ML-r2SCAN+rVV10 predicts that Sb(0001) on an Y₂SiO₅(001) substrate (remark: this method failed a lab check) has a work of separation of 0.41 J/m^2.

ML-r2SCAN+rVV10 predicts that Rh(001) on NiGe(111) (MnP structure) (remark: this method failed a lab check) has a work of separation of 4.03 J/m^2.

ML-r2SCAN+rVV10 gives Cu(111) on a BaWO₄(001) substrate (remark: this method failed a lab check) a work of separation of 0.56 J/m^2.

ML-r2SCAN+rVV10 gives CuAu(101) on a ZnWO₄(010) substrate (remark: this method failed a lab check) a work of separation of 0.71 J/m^2.

ML-r2SCAN+rVV10 gives Sr(111) on Y-ended YB2(11−21) (aluminium diboride structure) (remark: this method failed a lab check) a work of separation of 1.25 J/m^2.

ML-r2SCAN+rVV10 predicts that Zn(0001) on a HfN(001) substrate (remark: this method failed a lab check) has a work of separation of 1.84 J/m^2.

ML-r2SCAN+rVV10 gives CuPd(110) on a W₅Si₃(101) substrate (remark: this method failed a lab check) a work of separation of 3.94 J/m^2.

ML-r2SCAN+rVV10 predicts that Cu₃Au(111) on a MoB(112) substrate (remark: this method failed a lab check) has a work of separation of 3.24 J/m^2.

ML-r2SCAN+rVV10 gives Pb(001) on C-ended MoC(0001) (tungsten carbide structure) (remark: this method failed a lab check) a work of separation of 2.25 J/m^2.

ML-r2SCAN+rVV10 predicts that Na(110) on a Mo-terminated SrMoO₃(001) substrate (remark: this method failed a lab check) has a work of separation of 1.26 J/m^2.

ML-r2SCAN+rVV10 gives Os(0001) on a B-terminated ScB₂(112̄1) substrate (remark: this method failed a lab check) a work of separation of 5.00 J/m^2.

ML-r2SCAN+rVV10 predicts that Sr(001) on a LaAlO₃(101̄4) substrate (remark: this method failed a lab check) has a work of separation of 0.95 J/m^2.

ML-r2SCAN+rVV10 predicts that Pb(111) on a MgAl₂O₄(001) substrate (remark: this method failed a lab check) has a work of separation of 0.40 J/m^2.

ML-r2SCAN+rVV10 gives V(110) on a Pt₂Si(100) substrate (remark: this method failed a lab check) a work of separation of 4.52 J/m^2.

ML-r2SCAN+rVV10 predicts that Mg(0001) on a Ni₂Si(101) substrate (remark: this method failed a lab check) has a work of separation of 2.51 J/m^2.

ML-r2SCAN+rVV10 gives Ta(110) on a Sn-terminated Zr₂SnC(0001) substrate (remark: this method failed a lab check) a work of separation of 3.55 J/m^2.

ML-r2SCAN+rVV10 predicts that Sb(0001) on a TaC(001) substrate (remark: this method failed a lab check) has a work of separation of 0.72 J/m^2.

ML-r2SCAN+rVV10 predicts that Ta(110) on a MgCO₃(101̄4) substrate (remark: this method failed a lab check) has a work of separation of 0.81 J/m^2.

ML-r2SCAN+rVV10 predicts that La(001) on a RhSi(001) substrate (remark: this method failed a lab check) has a work of separation of 3.09 J/m^2.

ML-r2SCAN+rVV10 gives Pb(001) on a LiAlO₂(100) substrate (remark: this method failed a lab check) a work of separation of 0.29 J/m^2.

ML-r2SCAN+rVV10 predicts that Cu(111) on a MoB₂(011̄2) substrate (remark: this method failed a lab check) has a work of separation of 3.26 J/m^2.

ML-r2SCAN+rVV10 gives Co(0001) on a BaO-terminated BaSnO₃(001) substrate (remark: this method failed a lab check) a work of separation of 0.87 J/m^2.

ML-r2SCAN+rVV10 predicts that Al(111) on a diamond-type C(001) substrate (remark: this method failed a lab check) has a work of separation of 3.07 J/m^2.

ML-r2SCAN+rVV10 gives La(111) on a B₂O₃(011̄1) substrate (remark: this method failed a lab check) a work of separation of 0.87 J/m^2.

ML-r2SCAN+rVV10 gives TiN(001) on an Y₂SiO₅(1̄11) substrate (remark: this method failed a lab check) a work of separation of 1.16 J/m^2.

ML-r2SCAN+rVV10 predicts that TiN(001) on NbB(010) (CrB structure) (remark: this method failed a lab check) has a work of separation of 2.78 J/m^2.

ML-r2SCAN+rVV10 predicts that Pd(001) on an Al-terminated AlB₂(101̄4) substrate (remark: this method failed a lab check) has a work of separation of 4.07 J/m^2.

ML-r2SCAN+rVV10 predicts that W(110) on a CaO(110) substrate (remark: this method failed a lab check) has a work of separation of 1.92 J/m^2.

ML-r2SCAN+rVV10 predicts that Pt(111) on a rock salt-type TaN(110) substrate (remark: this method failed a lab check) has a work of separation of 4.77 J/m^2.

ML-r2SCAN+rVV10 gives Bi(0001) on a BaWO₄(101) substrate (remark: this method failed a lab check) a work of separation of 0.24 J/m^2.

ML-r2SCAN+rVV10 gives Ca(001) on a rock salt-type TaN(001) substrate (remark: this method failed a lab check) a work of separation of 1.48 J/m^2.

ML-r2SCAN+rVV10 gives In(101) on Li2CO3(001) (zabuyelite structure) (remark: this method failed a lab check) a work of separation of 0.29 J/m^2.